Surrogate-model predictions for known or invented materials.

Q: What does ML-DFT-r2SCAN give for TiSbPoO$_{6}$ (space group #59)?
A: The predicted band gap is 0.0 eV.

Task: estimate the ML-DFT-r2SCAN result for Hf2GeSiO8 (space group I-4).
Answer: static permittivity 15

Q: What does ML-r2SCAN with HSE06 band edges give for a PtAl$_{2}$/Ge(110) stack (remark: this method failed a lab check)?
A: The electron barrier is 0.6 eV.

Q: What does ML-DFT-r2SCAN give for Nb2MnZn2 (space group Immm)?
A: The plasma frequency is 3.0 eV.

Q: What does ML-DFT-r2SCAN give for crystalline W$_{3}$AlN$_{4}$ on a ZrO$_{2}$ substrate (remark: a learned potential made the glass; this method failed a lab check)?
A: The effective work function is 4.1 eV.

Task: estimate the ML-DFT-HSE06 result for Pb(O$_{2}$)$_{5}$ (space group #123).
Answer: predicted band gap 1.0 eV

Task: estimate the ML-r2SCAN with HSE06 band edges result for a Sc$_{3}$Si$_{5}$/N-terminated diamond(110) stack (remark: this method failed a lab check).
Answer: electron barrier 2.4 eV

Task: estimate the ML-r2SCAN with HSE06's shift result for amorphous Al55Hf25Nb13Si7 oxide (remark: a learned potential made the glass; this method failed a lab check).
Answer: predicted Tauc gap 4.5 eV

Q: What does ML-DFT-r2SCAN give for the (021) surface of Li$_{13}$F$_{11}$N$_{12}$ (space group #25)?
A: The surface energy is 0.4 J/m2.

Task: estimate the ML-DFT-r2SCAN result for Nb$_{5}$Si$_{2}$Sb (space group #140).
Answer: shear modulus 109 GPa

Q: What does ML-DFT-r2SCAN give for Ta/Hf-doped Y$_{2}$O$_{3}$ glass (7 cation % Ta and 4 cation % Hf) (remark: a learned potential made the glass)?
A: The static dielectric constant is 19.

Q: What does ML-r2SCAN, quasi-harmonic to first order give for Zr$_{4}$Be$_{4}$As$_{3}$Ir$_{3}$Os (space group #1)?
A: The mean linear thermal expansion at 300 K by r2SCAN is 7 10⁻⁶/K.